hafnium titanium nitride HfTi4N5 [No. 194]; ML-r2SCAN meta-GGA; optical absorption per unit volume of a small spherical particle in water between 700 and 1350 nm 3.6 μm²/μm³
Zr-Ti-Zn-Sn compound Zr2TiZn28Sn [No. 47]; ML-r2SCAN meta-GGA; optical absorption per unit volume of a small spherical particle in water between 700 and 1350 nm 3.5 μm²/μm³
Y6SnP2S3 [No. 12]; ML-r2SCAN+rVV10; optical absorption per unit volume of a small spherical particle in water between 700 and 1350 nm 15 μm²/μm³
terbium copper telluride Tb5Cu2Te [No. 140]; ML-r2SCAN meta-GGA; optical absorption per unit volume of a small spherical particle in water between 700 and 1350 nm 6.2 μm²/μm³
scandium magnesium antimonide Sc2Mg2Sb [No. 11]; ML-r2SCAN meta-GGA; optical absorption per unit volume of a small spherical particle in water between 700 and 1350 nm 6.0 μm²/μm³
Pt-Zn compound Pt5Zn [No. 65]; ML-r2SCAN meta-GGA; optical absorption per unit volume of a small spherical particle in water between 700 and 1350 nm 2.7 μm²/μm³
Ca-Th-Zn-Pd compound Ca5Th2Zn17Pd4 [No. 12]; ML-r2SCAN meta-GGA; optical absorption per unit volume of a small spherical particle in water between 700 and 1350 nm 3.8 μm²/μm³
Ca3Cu4Zn4 [I-43m]; ML-r2SCAN meta-GGA; optical absorption per unit volume of a small spherical particle in water between 700 and 1350 nm 3.5 μm²/μm³